Surrogate-model predictions

Pb(001) deposited on MgF2(101) by estimated r2SCAN+rVV10 (remark: this method failed a lab check: a work of adhesion's change between two substrates) => work of separation (WoS) 0.29 J/m²
PdHg(101) covered by Mo3B2(100) by estimated r2SCAN+rVV10 => work of interfacial separation 3.03 J/m²
SrTe(100) covered by Nb5B6(010) by estimated r2SCAN+rVV10 (remark: this method failed a lab check: work of separation) => work of interfacial separation 1.36 J/m²
YI3(0001) covered by GaP(111)B by estimated r2SCAN+rVV10 => work of interfacial separation 0.25 J/m²
MoSi2(101) covered by ScPt3(111) by estimated r2SCAN+rVV10 => work of interfacial separation 3.89 J/m²
P-3m1 TiTe2(0001) on P6222 NbGe2(10-10) by estimated r2SCAN+rVV10 => work of interfacial separation 1.17 J/m²
Cu2CdGeTe4(001) covered by cubic TaN(100) by estimated r2SCAN+rVV10 (remark: this method failed a lab check: work of separation) => work of interfacial separation 1.14 J/m²
Im-3m Fe(110) on Cmcm ScGe2(021) by estimated r2SCAN+rVV10 => work of interfacial separation 3.16 J/m²